1. glassy Ga0.62Sn0.3In0.08O1.65: ML-r²SCAN (remark: a learned potential made the glass) static dielectric constant 13.0
2. amorphous Sn49P32Zn19 oxide: ML-r²SCAN (remark: a learned potential made the glass) static dielectric constant 10.5
3. glassy Al0.4Hf0.32Zr0.28OxNy (N/(N+O) = 0.22): ML-r²SCAN (remark: a learned potential made the glass) static dielectric constant 18.1
4. glassy Sn0.45Ga0.31Zn0.24O1.605: ML-r²SCAN (remark: a learned potential made the glass) static dielectric constant 13.8